Surrogate-model predictions for materials that may not exist (not simulated directly).

Crystal  Method  Remark  Conduction band offset (CBO, barrier for electrons) [eV]
GeS2/InAs gate stack  ML-r2SCAN with hybrid band edges  a learned potential made the glass; this method failed a lab check  2.53
Zr0.9Ca0.1O1.9/GaN gate stack  ML-r2SCAN with hybrid band edges  a learned potential made the glass; this method failed a lab check  1.44